Learned estimates of DFT results for known or invented materials.

Calculations on the Ca3BaS4(110) surface (space group Pm, no. 6) with ML-DFT (r2SCAN) yield a surface energy γ of 0.6 J/m2. With ML-DFT (r2SCAN), we obtain for the PdCa2As2(101) surface (space group Ibam, no. 72) a surface energy γ of 0.7 J/m2. Calculations on the In2CuAgS4(132) surface (space group I-4, no. 82) with ML-r2SCAN+rVV10 yield a surface energy γ of 0.7 J/m2. With ML-DFT (r2SCAN), we obtain for the CoY6Sb2(11-20) surface (space group P-62m, no. 189) a surface energy γ of 0.9 J/m2. With ML-DFT (r2SCAN), we obtain for the ZnCoZr(21-31) surface (space group P-62m, no. 189) a surface energy γ of 2.0 J/m2. With ML-r2SCAN+rVV10, we obtain for the (01-14) surface of Ba4Ag2As2SeS (space group P-3m1) a surface energy γ of 0.7 J/m2. Calculations on the Ni4Y3Ge4(110) surface (space group I-43m, no. 217) with ML-DFT-PBEsol yield a surface energy γ of 1.5 J/m2. Calculations on the Pt9FeMg2(201) surface (space group P4/mmm, no. 123) with ML-DFT (r2SCAN) yield a surface energy γ of 1.9 J/m2. With ML-DFT (r2SCAN), we obtain for the Co8Cr3VSi10B8(100) surface (space group Pm-3m, no. 221) a surface energy γ of 2.0 J/m2. With ML-DFT (r2SCAN), we obtain for the Fe3VSi2(100) surface (space group C2/m, no. 12) a surface energy γ of 2.2 J/m2. With ML-r2SCAN+rVV10, we obtain for the GaInTeSe4(010) surface (space group Cc, no. 9) a surface energy γ of 0.4 J/m2. Calculations on the AlYCu2Te4(110) surface (space group I-4, no. 82) with ML-DFT (r2SCAN) yield a surface energy γ of 0.3 J/m2.